Machine-learning estimates, not calculations

## SiC (space group F-43m), Ni migration by the interstitial mechanism, 3C, charge +1
estimated r2SCAN results
long-range migration barrier: 1.87 eV

## wurtzite GaN (space group P63mc), O atom at an interstitial site beside La replacing a Ga atom
surrogate HSE06 results
fixed-charge binding energy (q = +1): 0.6 eV

## monoclinic HfO2 (space group P21/c), 1NN complex of Sc at a site normally held by Hf with the Na_Hf substitutional defect
surrogate HSE06 results
binding energy of the neutral pair: 0.9 eV

## quartz (SiO2) (space group P3221), fluorine interstitial paired with interstitial oxygen
ML-HSE06 results
binding energy of the pair in charge state -3: -1.01 eV

## HfZrO4 (space group Pc), first-neighbour pair formed by the Be_Hf substitutional defect and substitutional Y on the Zr site, an ordered alloy
ML-estimated HSE06 results
binding energy, neutral complex from neutral partners: 1.49 eV

## α-Al2O3, nearest-neighbor pair of a Zn_Al substitution and Ca at an Al site
ML-predicted HSE06 results
remark: shallow levels aren't counted
-1/-2 thermodynamic level (from VBM): 1.85 eV

## monoclinic ZrO2, Li interstitial and one La atom in place of a host Zr atom on neighbouring sites
ML-predicted HSE06 results
pair binding energy (La_Zr(0) + Li_i(+1) → La_Zr–Li_i(+1)): 0.2 eV

## w-AlN, 1NN complex of one Ca atom in place of a host Al atom with As on the N sublattice
ML-HSE06 results
remark: shallow levels aren't counted
E(+3/+2) − E_VBM: 0.9 eV